A fitted model's guesses for real and hypothetical materials (not first-principles results).

With ML-r²SCAN+rVV10 with HSE06 band edges, we obtain for the cubic CuBr (110)/cubic AlSb (110) heterointerface, coincidence cell 2 an E_v(CuBr) - E_v(AlSb) of -0.88 eV.
With ML-r²SCAN+rVV10 with HSE06 band edges, we obtain for the trigonal La2O2Se (01-11)/tetragonal ZrO2 (101) heterointerface an E_v(La2O2Se) - E_v(ZrO2) of 2.18 eV.
With ML-r²SCAN+rVV10 with HSE06 band edges, we obtain for the rhombohedral B6P (10-11)/tetragonal ZnGeAs2 (110) heterointerface an E_v(B6P) - E_v(ZnGeAs2) of -1.20 eV.
With ML-r²SCAN+rVV10 with HSE06 band edges, we obtain for the cubic Cs2TeCl6 (110)/tetragonal SnO2 (100) heterointerface an E_v(Cs2TeCl6) - E_v(SnO2) of 1.20 eV.